At the ML-r2SCAN+rVV10 level, HgAsP [Cm] shows a lowest bulk plasmon energy of 14.9 eV.

At the ML-r²SCAN level, La<sub>2</sub>TaB<sub>2</sub> [P4<sub>2</sub>/mnm] shows a lowest bulk plasmon energy of 13.8 eV.

At the ML-r²SCAN level, Y3ZnAu2 [P4/mmm] shows a lowest bulk plasmon energy of 12.1 eV.

At the ML-r²SCAN level, Zn<sub>4</sub>Mg<sub>2</sub>Al<sub>3</sub> [P3m1] shows a lowest bulk plasmon energy of 13.3 eV.

At the ML-r²SCAN level, Y<sub>3</sub>Ag<sub>4</sub>Si<sub>2</sub> [C2/m] shows a lowest bulk plasmon energy of 12.7 eV.

At the ML-r²SCAN level, Sr<sub>4</sub>AuGe<sub>3</sub> [Pmm2] shows a lowest bulk plasmon energy of 11.3 eV.

At the ML-r²SCAN level, Sr<sub>2</sub>Ag<sub>4</sub>Pt<sub>3</sub>In [P-4m2] shows a lowest bulk plasmon energy of 9.0 eV.

According to ML-r²SCAN, Rh<sub>2</sub>Ni<sub>6</sub>Ga [C2/m] has a lowest bulk plasmon energy of 14.7 eV.

According to ML-r²SCAN, CaNiIn<sub>6</sub> [P4/mmm] has a lowest bulk plasmon energy of 11.8 eV.

At the ML-r²SCAN level, MnIn<sub>3</sub>Co<sub>2</sub>Ag<sub>2</sub>Sb [Imm2] shows a lowest bulk plasmon energy of 12.7 eV.

According to ML-r²SCAN, Cu<sub>3</sub>PdGe<sub>4</sub> [Pmmm] has a lowest bulk plasmon energy of 16.8 eV.

At the ML-r²SCAN level, CaRhBN [P4/nmm] shows a lowest bulk plasmon energy of 12.1 eV.

According to ML-r²SCAN, Hf<sub>2</sub>Zr<sub>4</sub>TaVP<sub>3</sub> [R3m] has a lowest bulk plasmon energy of 18.8 eV.

At the ML-r²SCAN level, Sc<sub>2</sub>Ni<sub>2</sub>Ge [C2/c] shows a lowest bulk plasmon energy of 15.2 eV.

According to ML-r²SCAN, Y<sub>2</sub>GeSb<sub>3</sub> [Imm2] has a lowest bulk plasmon energy of 15.6 eV.

At the ML-r²SCAN level, PtMgIn<sub>2</sub>Al [P4/mmm] shows a lowest bulk plasmon energy of 13.0 eV.

According to ML-r²SCAN, Sc<sub>4</sub>In<sub>4</sub>NiPd<sub>5</sub>Au<sub>2</sub> [I-4m2] has a lowest bulk plasmon energy of 11.8 eV.

According to ML-r²SCAN, TaV<sub>5</sub>Ir<sub>2</sub> [P-4m2] has a lowest bulk plasmon energy of 12.3 eV.

At the ML-r²SCAN level, Sr<sub>2</sub>PtSn<sub>6</sub> [Ia-3d] shows a lowest bulk plasmon energy of 12.7 eV.

At the ML-r²SCAN level, La<sub>4</sub>Pd<sub>9</sub>Al<sub>24</sub> [P-1] shows a lowest bulk plasmon energy of 15.0 eV.

At the ML-r²SCAN level, Ba<sub>3</sub>Pd<sub>3</sub>Ga [C2/m] shows a lowest bulk plasmon energy of 7.9 eV.

According to ML-r²SCAN, La<sub>3</sub>Mg<sub>8</sub>Co<sub>12</sub>B<sub>5</sub> [R3m] has a lowest bulk plasmon energy of 13.8 eV.

At the ML-r²SCAN level, GaNb4Ca8 [F-43m] shows a lowest bulk plasmon energy of 10.8 eV.

At the ML-r²SCAN level, Ti<sub>6</sub>Mo<sub>2</sub>Bi [R-3] shows a lowest bulk plasmon energy of 17.7 eV.

At the ML-r²SCAN level, Pa<sub>8</sub>Ge<sub>8</sub>MoOs<sub>7</sub> [P3m1] shows a lowest bulk plasmon energy of 17.9 eV.

According to ML-r²SCAN, Mg4Ru5Ga [P4/mmm] has a lowest bulk plasmon energy of 17.1 eV.

At the ML-r²SCAN level, LaIn<sub>6</sub>Sc<sub>2</sub> [P4/mmm] shows a lowest bulk plasmon energy of 12.2 eV.

At the ML-r²SCAN level, La<sub>3</sub>ZnAl<sub>2</sub> [P4/mmm] shows a lowest bulk plasmon energy of 12.0 eV.

At the ML-r²SCAN level, NbRuB<sub>2</sub> [Pmc2<sub>1</sub>] shows a lowest bulk plasmon energy of 23.1 eV.

According to ML-r2SCAN+rVV10, Ba<sub>2</sub>SnZn [R3m] has a lowest bulk plasmon energy of 9.3 eV.

According to ML-r²SCAN, V2AgGa3 [Cm] has a lowest bulk plasmon energy of 15.5 eV.

According to ML-r²SCAN, In2Ru14C3 [P3m1] has a lowest bulk plasmon energy of 16.2 eV.